Machine-learning estimates, not calculations

Compound & Theory & Remark & Ideal work of separation [J/m2] \\
\hline
P6/mmm TaB$_2$(10$\bar{1}$2)/I$\bar{4}$2m Cu$_2$CdSiTe$_4$(001) stack & surrogate r2SCAN+rVV10 & this method failed a lab check: work of separation & 1.99 \\
Fm-3m Cu(100) on C2221 BaNb2O6(010) & surrogate r2SCAN+rVV10 & this method failed a lab check: work of separation & 0.85 \\
I4/m Ti$_4$O$_5$(100)/Fm$\bar{3}$m NaF(100) stack & surrogate r2SCAN+rVV10 & this method failed a lab check: work of separation & 0.71 \\
Pm$\bar{3}$m HfRu(110)/I4/mmm La$_2$BiO$_2$(103) stack & surrogate r2SCAN+rVV10 & - & 2.09 \\
C2/m Nb$_2$Se(001)/Pnma NiGe(011) stack & surrogate r2SCAN+rVV10 & - & 1.32 \\
Cmce Ga(111)/Pnnm CaCl$_2$(100) stack & surrogate r2SCAN+rVV10 & this method failed a lab check: work of separation & 0.31 \\
interface between Au(001) and W-terminated W$_2$B(001) (CuAl2 structure) & surrogate r2SCAN+rVV10 & this method has passed no lab check, and failed one on pairs that react & 4.05 \\
Im-3m Nb(100) on Cmc21 K2S3(010) & surrogate r2SCAN+rVV10 & this method failed a lab check: work of separation & 3.7 \\